Surrogate-model predictions

Compound, Symmetry, Case, Functional, Remark, Result
bulk 2H-MoS2, -, As on Mo's site next to W on Mo's site, surrogate HSE06, shallow levels aren't counted, ε(0/-1) measured down from the conduction band edge 1.16 eV
rhombohedral LaAlO3, R-3c, Ag_La-B_La complex, ML-HSE06, shallow levels aren't counted, -1/-2 thermodynamic level below the CBM 4.08 eV
bulk hexagonal BN, -, zirconium on the boron site beside boron on the nitrogen site, surrogate HSE06, shallow levels aren't counted, depth of the +3/+1 level below the CBM 5.15 eV
beta-Ga2O3, C2/m, Mo_Ga-Na_Ga pair, estimated HSE06, shallow levels aren't counted, distance of the 0/-1 level below the conduction band 1.36 eV